Surrogate-model predictions

The Mn-Ti pair (Mn<sub>Hf</sub>–Ti<sub>Hf</sub>) in ferroelectric orthorhombic HfO<sub>2</sub> was studied in estimated HSE06, where its pair binding energy for (Mn<sub>Hf</sub>–Ti<sub>Hf</sub>)<sup>1-</sup> formed from Mn<sub>Hf</sub><sup>1-</sup> + Ti<sub>Hf</sub><sup>0</sup> (positive if bound) equals 0.2 eV.